Values estimated by a neural network for possibly hypothetical materials (not first-principles results):

Task: estimate the ML-r²SCAN with HSE06 band edges result for an indium dopant on a manganese site (In$_\text{Mn}$) in MnGa$_{7}$Si$_{8}$O$_{28}$ in #1 (remark: further charges may be stable).
Answer: charge-state transition level (0/+1) referenced to the VBM 1.49 eV

Q: What does ML-r²SCAN+rVV10 give for Pt(001) on YTaO4(010) (M′-fergusonite structure) (remark: this method failed a lab check)?
A: The work of separation is 0.85 J/m^2.

Task: estimate the ML-DFT-r2SCAN result for a (11$\bar{2}$0) slab of CdInAsTe in #160.
Answer: work function Φ 4.77 eV

Q: What does ML-r²SCAN+rVV10 with HSE06 band edges give for a vacancy on the indium sublattice (V$_\text{In}$) in InAlSb$_{2}$ (indium aluminum antimonide) in #160 (remark: further charges may be stable)?
A: The charge-state transition level (-1/0) referenced to the VBM is 0.11 eV.

Task: estimate the ML-DFT-r2SCAN result for Zn$_{2}$Al$_{2}$S$_{5}$ (zinc aluminum sulfide) in #119.
Answer: shear modulus G 30.9 GPa

Q: What does ML-DFT-r2SCAN give for Pu2N2Te in I4/mmm?
A: The ΔE$_{f}$ is -1.57 eV atom⁻¹.

Task: estimate the ML-r²SCAN with HSE06 band edges result for Pd3P on AlGaN2(10-10) (remark: this method failed a lab check).
Answer: n-type SBH 2.03 eV

Q: What does ML-r²SCAN+rVV10 give for Ti-terminated TiB$_{2}$ (0001) with a Re (0001) overlayer (remark: this method failed a lab check)?
A: The work of separation is 5.65 J/m^2.

Q: What does ML-DFT-r2SCAN give for La$_{2}$ZrS$_{5}$ (lanthanum zirconium sulfide) in #36?
A: The bulk modulus B is 75 GPa.

Q: What does ML-DFT-HSE06 give for a (001) slab of Cd$_{3}$BeTe$_{4}$ (cadmium beryllium telluride) in #121 (from the bulk band edges)?
A: The ionization potential (IP) is 5.39 eV.

Q: What does ML-r²SCAN+rVV10 give for Rb7LiAl4Ga4Te16 in P2/c?
A: The CBM effective mass is 0.70 m_e.

Q: What does ML-DFT-r2SCAN give for the crystalline TaAlN$_{2}$/ZrO$_{2}$ interface (remark: a learned potential made the glass)?
A: The unrelaxed W$_{sep}$ is 2.73 J/m^2.

Task: estimate the ML-r²SCAN with HSE06's shift result for amorphous phosphorus-tellurium-sulfur (19 at.% P, 47 at.% Te and 34 at.% S) (remark: a learned potential made the glass; this method failed a lab check).
Answer: estimated Tauc gap 0.81 eV

Task: estimate the ML-DFT-r2SCAN result for Ta$_{7}$Ge (tantalum germanide) in #139.
Answer: intrinsic resistivity at 300 K 67 μΩ cm

Q: What does an ML model of the study of a defect (r²SCAN, against HSE06's band edges) give for a neon interstitial (Ne$_\text{i}$) in BaMgO$_{2}$ (barium magnesium oxide) in #152 (remark: further charges may be stable)?
A: The E$_{form}$ (mid-gap Fermi level, growth conditions favoring the defect) is 1.11 eV.

Q: What does ML-r²SCAN+rVV10 with HSE06 band edges give for P41212 SiO2(001) on R3m InGaZnO4(11-20)?
A: The valence-band offset (film minus the substrate) is -0.96 eV.

Task: estimate the ML-DFT-r2SCAN result for a (103) slab of La$_{3}$Co$_{4}$Ge$_{4}$ (lanthanum cobalt germanide) in #139.
Answer: energy of fluorine adsorption with the regularized-restored SCAN (r²SCAN) functional -2.29 eV

Task: estimate the ML-r²SCAN+rVV10 result for Ga$_{5}$As$_{4}$P in #20.
Answer: CBM effective mass 0.104 m_e

Q: What does ML-HSE06+SOC give for an Al$_{x}$Ga$_{1-x}$As (x = 0.4375)/In$_{x}$Ga$_{1-x}$P (x = 0.6875) heterostructure, coherently strained to (001)-oriented GaAs (remark: this method failed a lab check)?
A: The valence-band offset (first layer minus the second layer) is 0.16 eV.

Task: estimate the ML-DFT-r2SCAN result for the Zr$_{3}$Nb/SiO$_{2}$ interface (remark: a learned potential made the glass; this method failed a lab check).
Answer: EWF 3.68 eV

Task: estimate the ML-DFT-r2SCAN result for Ca/Ti site exchange in Ti$_{3}$Ca$_{3}$O (titanium calcium oxide) in #227 (charge: 0).
Answer: formation energy of a pair of neighbouring anti-site defects 1.50 eV

Q: What does ML-DFT-r2SCAN give for Y$_{10}$Ti$_{13}$N$_{27}$ (yttrium titanium nitride) in #8?
A: The shear modulus G is 115 GPa.

Q: What does ML-BEEF-vdW, on RPBE's structures give for the (111) surface of YNi4Zn in F-43m?
A: The BEEF-vdW hydrogen adsorption energy E$_{ads}$ is -0.74 eV.

Task: estimate the ML-DFT-r2SCAN result for a (10$\bar{1}$4) slab of Na$_{3}$Rh(NO$_{2}$)$_{6}$ (sodium hexanitritorhodate(III)) in #166.
Answer: surface energy 0.25 J/m^2